Surrogate-model predictions

At the estimated r²SCAN+rVV10 level, tetragonal PtS(110) grown on tetragonal TeO₂(101) shows a work of separation of 0.68 J m-2. At the estimated r²SCAN+rVV10 level, tetragonal NbP(103) grown on tetragonal Dy₂O₂Te(101) (remark: this method failed a lab check: work of separation) shows a work of separation of 1.13 J m-2. According to estimated r²SCAN+rVV10, Pm-3m TmTl(111) on Fm-3m Li3Sb(111) (remark: this method failed a lab check: work of separation) has a work of separation of 1.17 J m-2. According to estimated r²SCAN+rVV10, zinc-blende ZnTe(110) grown on orthorhombic OsP₂(101) has a work of separation of 1.01 J m-2. At the estimated r²SCAN+rVV10 level, cubic K₂Se(111) grown on orthorhombic MoO₃(100) shows a work of separation of 0.44 J m-2. At the estimated r²SCAN+rVV10 level, cubic HfRu(111) grown on cubic Si(111) (remark: this method failed a lab check: work of separation) shows a work of separation of 4.21 J m-2. At the estimated r²SCAN+rVV10 level, Fm-3m SrF2(110) on Fd-3m MgRh2O4(100) shows a work of separation of 1.1 J m-2. According to estimated r²SCAN+rVV10, hexagonal WC(101̄0) grown on zinc-blende ZnTe(100) (remark: this method failed a lab check: work of separation) has a work of separation of 0.82 J m-2. According to estimated r²SCAN+rVV10, rutile RuO₂(101) grown on rock-salt GdSb(100) has a work of separation of 2.48 J m-2. According to estimated r²SCAN+rVV10, C40 NbGe₂(101̄1) grown on hexagonal LaCu₂(0001) has a work of separation of 2.77 J m-2. At the estimated r²SCAN+rVV10 level, tetragonal Ta₃B₂(100) grown on cubic ZnSe₂(100) (remark: this method failed a lab check: work of separation) shows a work of separation of 3.19 J m-2. According to estimated r²SCAN+rVV10, rhombohedral CaCN₂(112̄0) grown on orthorhombic InOF(011) has a work of separation of 1.25 J m-2.